At the ML-r²SCAN level, YLuCuPdO5 (No. 58) (at T = 300 K) shows a LTC along the c-axis of 4.9 W/mK. According to ML-r²SCAN, Mg2Tl3Fe8Pd11 (P42/mnm) has an absorptive part of the interband relative permittivity at 1.5 eV of 25.7. According to ML-r²SCAN+rVV10, ThP(100) [Fm-3m] deposited on Ta2Se3(10-1) [P2_1/m] has an interfacial contact potential of -1.66 eV. According to ML-r²SCAN+rVV10, CdH13C13N2O7 (No. 2) has a mass density of 2.05 g/cm3.